{"compound": "Al₃In₉Sb₂P₁₀", "space_group": "C2/m, No. 12", "method": "ML-r²SCAN+rVV10", "highest longitudinal-optic mode frequency at the Brillouin zone centre [cm⁻¹]": 444}
{"compound": "Na2W2O7", "space_group": "Cmce", "method": "ML-r2SCAN", "highest longitudinal-optic mode frequency at the Brillouin zone centre [cm⁻¹]": 1031}
{"compound": "Li₃Sc(BO₃)₂", "space_group": "P2₁/c, No. 14", "method": "ML-r2SCAN", "highest longitudinal-optic mode frequency at the Brillouin zone centre [cm⁻¹]": 1425}
{"compound": "AsSeCl", "space_group": "C2/m, No. 12", "method": "ML-r²SCAN+rVV10", "highest longitudinal-optic mode frequency at the Brillouin zone centre [cm⁻¹]": 297}
{"compound": "Sb2SeS2", "space_group": "Pnma", "method": "ML-r²SCAN+rVV10", "highest longitudinal-optic mode frequency at the Brillouin zone centre [cm⁻¹]": 323}
{"compound": "CdHgSn₂P₄", "space_group": "I4̄, No. 82", "method": "ML-r²SCAN+rVV10", "highest longitudinal-optic mode frequency at the Brillouin zone centre [cm⁻¹]": 351}
{"compound": "MgSc₂SnO₆", "space_group": "R3, No. 146", "method": "ML-r2SCAN", "highest longitudinal-optic mode frequency at the Brillouin zone centre [cm⁻¹]": 703}
{"compound": "LaCuTeS", "space_group": "R3̄m, No. 166", "method": "ML-r²SCAN+rVV10", "highest longitudinal-optic mode frequency at the Brillouin zone centre [cm⁻¹]": 304}
{"compound": "Be₁₃Si₂P₆", "space_group": "I4̄3m, No. 217", "method": "ML-r2SCAN", "highest longitudinal-optic mode frequency at the Brillouin zone centre [cm⁻¹]": 681}
{"compound": "NaB₃H₈", "space_group": "P2₁/m, No. 11", "method": "ML-r2SCAN", "highest longitudinal-optic mode frequency at the Brillouin zone centre [cm⁻¹]": 2740}
{"compound": "Rb₂Na₉Ag₂Bi₃Cl₂₆", "space_group": "P321, No. 150", "method": "ML-r²SCAN+rVV10", "highest longitudinal-optic mode frequency at the Brillouin zone centre [cm⁻¹]": 285}
{"compound": "Ba₂Ni(TeO₃)₃", "space_group": "P1̄, No. 2", "method": "ML-r²SCAN+U", "highest longitudinal-optic mode frequency at the Brillouin zone centre [cm⁻¹]": 791}